Properties predicted by machine learning for possibly hypothetical materials

formula & symmetry & system & theory & remark & result \\
\hline
Tm₂ZrO₅ & No. 146 & - & ML-r²SCAN & - & cohesive energy 7.47 eV/atom \\
orthorhombic CsCu₅S₃ & - & - & ML-r²SCAN & - & elastic constant (C66) 18.5 GPa \\
KV(SeO₄)₂ & No. 148 & - & ML-r2SCAN+U & - & zero point energy 72.3 meV/atom \\
Mn(TeO₃)₂ & No. 14 & T = 300 K & ML-r2SCAN+U & - & lattice thermal conductivity in 100 nm grains 4.7 W/(m K) \\
rhombohedral LiPb(112̄0)/cubic NiO(100) Schottky contact & - & - & ML-r2SCAN+rVV10 with HSE06 band edges & this method failed a lab check & hole barrier 2.26 eV \\
magnesium tetraborate (MgB₄O₇) & No. 31 & - & ML-r²SCAN & - & strongest infrared line's intensity 1660 km/mol \\
LaNiPtB₂C & No. 119 & - & ML-r²SCAN & - & absorption of a small sphere in water (700 to 1350 nm) 7.74 μm²/μm³ \\
Y₁₀IrAl₃ & No. 194 & - & ML-r²SCAN & - & highest phonon frequency 248 cm-1 \\
ordered ZnTe₀.₂Se₀.₈ & No. 160 & - & ML-r2SCAN+rVV10 & - & cohesive energy 2.88 eV/atom \\
Mg₃SiB₄ & No. 187 & - & ML-r²SCAN & - & resistivity times mean free path along worst axis 20.8 ×10⁻¹⁶ Ω m² \\
CsYCr₃AgSe₅ & No. 1 & - & ML-r2SCAN shifted to the HSE06 gap & - & efficiency of an ideal solar cell 0.5 μm thick by direct absorption 24.9 % \\
melt-quenched amorphous Hf₀.₇₂W₀.₁₇Zr₀.₁₁O₂.₁₇ & - & - & ML-r2SCAN+rVV10 & a learned potential made the glass & mean coordination of the cations 6.20 \\
Ce(001) on ThO2(110) (fluorite structure) & - & - & ML-r2SCAN+rVV10 & this method failed a lab check & work of adhesion (at most twice the metal's surface energy) 1.54 J/m² \\
Dy₃Zn₅ & No. 63 & - & ML-r²SCAN & - & elastic constant (C13) 50 GPa \\
Ag₃FeV₂O₈ & No. 15 & T = 300 K & ML-r2SCAN+U & - & lattice thermal conductivity 0.93 W/(m K) \\
Cs₃Se₂S₂ & No. 12 & - & ML-r²SCAN & - & vibrational free energy (50 K) 17.9 meV/atom \\
Ba₆Au₃In & No. 11 & - & ML-r²SCAN & - & sunlight absorbed by an opaque piece 44.1 % \\
TiV₆Ni₃Se₂ & No. 129 & - & ML-r²SCAN & - & interband ε2 (0.75 eV) 40.8 \\
V₆MnGa & No. 166 & - & ML-r²SCAN & - & lowest plasma frequency 2.53 eV \\
lanthanum chloromolybdate (LaMoO₄Cl) & No. 139 & - & ML-r²SCAN & - & ionic permittivity 7.1 \\
Ca₃Si₅ & No. 43 & - & ML-r²SCAN & - & lowest plasma frequency 1.09 eV \\
BaPt₂Zn₂ & No. 129 & - & ML-r²SCAN & - & cohesive energy with spin-orbit coupling 3.71 eV/atom \\
AuNbS3 & Pnma & - & ML-r²SCAN & - & predicted least direct gap slope with log volume 0.90 eV \\
CuPd₆Bi & No. 225 & - & ML-r²SCAN & - & density 12.1 g/cm³ \\
C₉H₉CuNO₂S & No. 2 & - & ML-r2SCAN+rVV10 shifted to the HSE06 gap & - & predicted onset above band gap 0.055 eV \\
Tl3InF6 & P21/c & - & ML-r2SCAN+U shifted to the HSE06 gap & - & refractive index at 589 nm 1.82 \\
Cu2CdGeTeS3 & Cm & S on Te's site, in the growth that favours it most & ML-r2SCAN+rVV10 with HSE06 band edges & further charges may be stable & formation energy with Fermi level at valence band top (charge 0) -0.04 eV \\
HgTeO2F2 & Cmcm & - & ML-r²SCAN & - & electron polaron mass 2.62 m_e \\
La2Ir2Ga & Cmce & - & ML-r²SCAN & - & states at the Fermi level 0.73 per eV per atom \\
TiPdCu2 & I4/mmm & - & ML-r²SCAN & - & elastic constant (C66) 111.2 GPa \\
ordered SrTe₀.₇₅S₀.₂₅ & No. 52 & - & ML-r2SCAN and r2SCAN+rVV10 & - & highest polar longitudinal frequency 228 cm-1 \\
Li₈VGa₄ & No. 227 & - & ML-r²SCAN & - & volume 15.7 Å³ per atom \\